Estimates, from a fitted model

ML-estimated work function [electron volts]:
ZrTl2MnSe4, 4.44
CuBiP2Se5.96S0.04, 5.25
La0.72Sr0.28B6, 2.50
Cs6SiTe5, 3.11
Eu3PbO, 2.82
Mg(AsO3)2, 6.03
CuSb(PS3)2, 5.29
Ga0.94Rh0.06, 4.25
KCuAsS3, 4.76
Y2Se3 (R-3m, No. 166), 4.43
Cr1.96S0.2Se2.8, 5.13
LuGaS3, 5.05
Si0.99Ni0.01, 4.86
La0.43Ca0.57Ga6 (Pm-3m), 4.07
FeP4S8, 5.04
SnBH6CCl3, 4.85